amorphous Y53B25Ga15Al7 oxide was studied in ML-r2SCAN+rVV10 (remark: a learned potential made the glass), where its mass density (ρ) equals 4.51 g/cc. Within ML-r2SCAN+rVV10, monolayer BiOI supported on Zr(0001) is found to have an energy per unit area to separate the interface into unrelaxed slabs of 1.17 J/m^2. Within ML-r2SCAN meta-GGA, Cr5Si3 (space group I4/mcm) is found to have a formation energy per atom of -0.14 eV/atom. Within ML-r2SCAN meta-GGA, the aluminum phosphide Al<sub>5</sub>P<sub>4</sub> (space group #99) is found to have an elastic shear modulus of 43.9 GPa. Within ML-r2SCAN meta-GGA, the (10-11) face of yttrium copper sulfide YCu<sub>3</sub>S<sub>3</sub> (space group #162) is found to have a surface energy per unit area of 0.42 J/m^2. Within ML-r2SCAN meta-GGA, Y3ZnIn2Rh (space group C2/m) is found to have an electron-phonon resistivity at 300 K of 83 μΩ cm. the manganese cobalt arsenide MnCo<sub>2</sub>As (space group #63) was studied in ML-HSE06 hybrid DFT, where its predicted band gap equals 0.00 eV. Within ML-r2SCAN+rVV10 with HSE06 band edges, Te<sub>Ga</sub> in AgGa<sub>3</sub>As<sub>2</sub>Te<sub>2</sub> (space group #115) (remark: further charges may be stable) is found to have a (0/1+) charge transition level above the VBM of 0.29 eV. Within ML-HSE06 hybrid DFT, N<sub>S</sub> in CsYGeS<sub>4</sub> (space group #4) (remark: further charges may be stable) is found to have a (1-/0) charge transition level above the VBM of 1.10 eV. Within ML-HSE06 hybrid DFT, O<sub>N</sub> in α-Ge<sub>3</sub>N<sub>4</sub> (remark: further charges may be stable) is found to have a (1-/0) charge transition level above the VBM of 2.96 eV. Within ML-HSE06 hybrid DFT, amorphous As9Ge5Si86 (remark: a learned potential made the glass) is found to have a predicted bandgap energy with band tails omitted of 2.03 eV. Zr<sub>3</sub>C<sub>2</sub>Cl<sub>2</sub> (space group #194) was studied in ML-r2SCAN meta-GGA, where its elastic shear modulus equals 32.7 GPa.